Fe(110)/YB₆(111) interface | ML-r2SCAN+rVV10 (remark: this method failed a lab check) | work of separation 3.11 J m⁻²
Ir(111)/TaN-terminated Ta₂N(11−21) interface | ML-r2SCAN+rVV10 (remark: this method failed a lab check) | work of separation 5.25 J m⁻²
Nb(110)/Ni₂Si(210) interface | ML-r2SCAN+rVV10 (remark: this method failed a lab check) | work of separation 4.40 J m⁻²
Ta(110)/rutile-type GeO₂(110) interface | ML-r2SCAN+rVV10 (remark: this method failed a lab check) | work of separation 2.83 J m⁻²
Pt₃Sn(111)/HfN(110) interface | ML-r2SCAN+rVV10 (remark: this method failed a lab check) | work of separation 3.67 J m⁻²
Cu3Au(111) on RhSi(110) (FeSi structure) | ML-r2SCAN+rVV10 (remark: this method failed a lab check) | work of separation 2.72 J m⁻²
CuPd(110)/Al-terminated V₂AlC(0001) interface | ML-r2SCAN+rVV10 (remark: this method failed a lab check) | work of separation 3.98 J m⁻²
TiAl(101)/ZnTiO₃(0001) interface | ML-r2SCAN+rVV10 (remark: this method failed a lab check) | work of separation 1.76 J m⁻²
Cr(110)/SnO₂(101) interface | ML-r2SCAN+rVV10 (remark: this method failed a lab check) | work of separation 3.72 J m⁻²
Au(001) on La2SiO5(100) (X1 oxyorthosilicate structure) | ML-r2SCAN+rVV10 (remark: this method failed a lab check) | work of separation 0.84 J m⁻²
TiN(001) on Ta2O5(111) (B-type pentoxide structure) | ML-r2SCAN+rVV10 (remark: this method failed a lab check) | work of separation 1.27 J m⁻²
Cd(0001) on WO3(−101) (monoclinic tungsten trioxide structure) | ML-r2SCAN+rVV10 (remark: this method failed a lab check) | work of separation 0.56 J m⁻²
Na(110)/B₂O₃(01−11) interface | ML-r2SCAN+rVV10 (remark: this method failed a lab check) | work of separation 0.27 J m⁻²
Mo(110)/B-terminated HfB₂(0001) interface | ML-r2SCAN+rVV10 (remark: this method failed a lab check) | work of separation 6.12 J m⁻²
Pb(001)/rutile-type TiO₂(110) interface | ML-r2SCAN+rVV10 (remark: this method failed a lab check) | work of separation 0.79 J m⁻²
Tl(0001)/Y-terminated YB₂(11−21) interface | ML-r2SCAN+rVV10 (remark: this method failed a lab check) | work of separation 1.36 J m⁻²